{"compound": "a-La0.7Mg0.3O1.35/1L-MoS2 interface", "method": "ML-r2SCAN with hybrid band edges", "remark": "a learned potential made the glass; this method failed a lab check", "electron barrier [eV]": 3.7}
{"compound": "I4/mmm TiAl3(001) on P63mc GaN(10-10)", "method": "ML-r2SCAN+rVV10 with HSE06 band edges", "remark": "this method failed a lab check", "electron barrier [eV]": 0.9}
{"compound": "tetragonal Ca2Ag3SnAl4", "space_group": "No. 115", "method": "ML-r2SCAN", "bulk modulus [GPa]": 68}
{"compound": "trigonal Ti3Ga", "space_group": "No. 163", "method": "ML-r2SCAN", "bulk modulus [GPa]": 118}